A fitted model's guesses for possibly hypothetical materials (not simulated directly).

Calculations on tetragonal Ca4SbP2 (space group I-42d) with ML-r²SCAN+rVV10 yield a predicted Eg of 0.00 eV.
With ML-HSE06, we obtain for GdVO3 (space group Pnma) an ε∞ of 4.90.
Calculations on a lanthanum substitutional on cadmium (La_Cd) in rhombohedral GaCdSbSe (space group R3m) with ML-DD-RSH-CAM (remark: further charges may be stable) yield an ε(0/−) − Ev of 1.39 eV.
With ML-r2SCAN, we obtain for a tetragonal Ir3Rh2Fe3(110) slab (space group P4/mmm) a work function of 4.71 eV.
Calculations on orthorhombic CuTb2KS4 (space group Cmcm) with ML-r²SCAN+rVV10 yield an effective mass of electrons of 0.64 m₀.
With ML-r²SCAN+rVV10, we obtain for C12H18N2O3S (space group P-1) a predicted Eg of 3.66 eV.
Calculations on the (001) surface of LaCuNb2O7Br (space group P4/mmm) (from the bulk band edges) with ML-HSE06 yield a VBM depth below vacuum of 7.83 eV.
Calculations on a gadolinium substitutional on palladium (Gd_Pd) in trigonal Pd3K4Cs2C6 (space group P31m) (under the most favorable growth conditions for the defect) with ML-r²SCAN with HSE06 band edges (remark: further charges may be stable) yield a defect formation energy at mid-gap of 3.19 eV.